Estimates, from a fitted model

For each compound: ML-estimated static dielectric constant; ML-estimated volume per atom V₀ [Å³]
SiCuO2, 6.1 12.57
Tl4GeGa6S13, 13.7 24.7
Na4PbO3, 10.8 16.52
GaP2Sc, 15.4 20.8
CaFe(MoO4)2, 10.1 13.81
SrLu2Si3B2O13, 8.8 11.31
YbNbCo2O6, 21.0 11.22
Zn2LaNbO6, 27.2 12.33